crystal & symmetry & theory & bulk modulus K [GPa] \\
\hline
Mg$_{2}$Se (magnesium selenide) & P2/m, monoclinic & ML-r2SCAN+rVV10 & 36 \\
intermetallic Mg$_{6}$AgSr$_{5}$ & Cmmm, orthorhombic & ML-r²SCAN & 23 \\
Lu2FeGeO7 & P-1 & ML-r²SCAN & 173 \\
Y7FeNi8Bi8 & F-43m & ML-r²SCAN & 87 \\
SrSc$_{7}$B$_{16}$ (strontium scandium boride) & Pmmm, orthorhombic & ML-r²SCAN & 176 \\
Ga2Bi2HBr & R3m & ML-r2SCAN+rVV10 & 25 \\
Ca2CuAu & Pmc21 & ML-r²SCAN & 47 \\
La$_{2}$MgN$_{4}$ (lanthanum magnesium nitride) & P4/mbm, tetragonal & ML-r²SCAN & 110 \\
Ag2 S6 Sb1 V3 & P$\bar{6}$2m, hexagonal & ML-r²SCAN & 76 \\
Y3Ti2S7 & Cm & ML-r²SCAN & 78 \\
C$_{18}$H$_{18}$N$_{8}$Pd & P$\bar{1}$, triclinic & ML-r2SCAN+rVV10 & 14 \\
CuIn$_{2}$S$_{4}$ (copper indium sulfide) & Fd$\bar{3}$m, cubic & ML-r2SCAN+rVV10 & 82 \\
Ga5 H2 K3 O10 & P4$_{1}$2$_{1}$2, tetragonal & ML-r²SCAN & 60 \\
MgGeSb & Pmn21 & ML-r²SCAN & 45 \\
intermetallic LaBe$_{13}$ & Fm$\bar{3}$c, cubic & ML-r²SCAN & 108 \\
Tb3PdC & Pm-3m & ML-r²SCAN & 89 \\
Hf5Mn4Zn & P4/mmm & ML-r²SCAN & 98 \\
Al2 As1 P1 & P$\bar{4}$m2, tetragonal & ML-r²SCAN & 83 \\
TiHfTe4 & P2/m & ML-r2SCAN+rVV10 & 29 \\
Al2 Hf2 N1 O1 Y4 & Cc, monoclinic & ML-r²SCAN & 100 \\
K2LiBO3 & P-1 & ML-r²SCAN & 44 \\
Cs2 F12 Fr1 Mo1 Ti2 & P2$_{1}$/m, monoclinic & ML-r2SCAN+U & 30 \\
Mg15 O40 Sn8 Ta1 & Pm, monoclinic & ML-r2SCAN+U & 131 \\
B2Ni3Zn & C2/m & ML-PBEsol & 223 \\